Learned estimates of DFT results for materials that may not exist (not first-principles results):

With ML-r2SCAN+rVV10, we obtain for amorphous B9C61N6H24 (at.%, 2.600 g/cm3) (remark: a learned potential made the glass; the potential biases the coordination) an average coordination number of 4.

With ML-r2SCAN+rVV10, we obtain for amorphous Sb19Ge13Se68 (remark: a learned potential made the glass) an average coordination number of 3.

Calculations on amorphous Nb30Te43Se27 with ML-r2SCAN+rVV10 (remark: a learned potential made the glass) yield an average coordination number of 4.

Calculations on amorphous Co52Al4Si34B10 with ML-r²SCAN (remark: a learned potential made the glass) yield an average coordination number of 11.

With ML-r2SCAN+rVV10, we obtain for amorphous Ge26Zn2Se72 (remark: a learned potential made the glass) an average coordination number of 3.

With ML-r²SCAN, we obtain for amorphous Co84Ni8Hf8 (remark: a learned potential made the glass) an average coordination number of 13.

With ML-r2SCAN+rVV10, we obtain for amorphous Ge32Te25Se18S25 (remark: a learned potential made the glass) an average coordination number of 3.

Calculations on amorphous Zr8Ge3S89 with ML-r2SCAN+rVV10 (remark: a learned potential made the glass) yield an average coordination number of 2.

Calculations on amorphous Ge3Si12Te47S38 with ML-r2SCAN+rVV10 (remark: a learned potential made the glass) yield an average coordination number of 2.

With ML-r2SCAN+rVV10, we obtain for amorphous W13Si40Se17S30 (remark: a learned potential made the glass) an average coordination number of 4.

With ML-r²SCAN, we obtain for amorphous Zr49N51 (remark: a learned potential made the glass) an average coordination number of 9.

Calculations on amorphous Co60P16Ti24 with ML-r²SCAN (remark: a learned potential made the glass) yield an average coordination number of 12.

Calculations on amorphous Ni11Si14B52H23 (2.343 g/cm3) with ML-r2SCAN+rVV10 (remark: a learned potential made the glass; the potential biases the coordination) yield an average coordination number of 6.

Calculations on amorphous In21Sb20Te59 with ML-r2SCAN+rVV10 (remark: a learned potential made the glass) yield an average coordination number of 3.

Calculations on amorphous As55Ag5S40 with ML-r2SCAN+rVV10 (remark: a learned potential made the glass) yield an average coordination number of 3.

Calculations on amorphous Mg23Sb25S24Se28 with ML-r2SCAN+rVV10 (remark: a learned potential made the glass) yield an average coordination number of 4.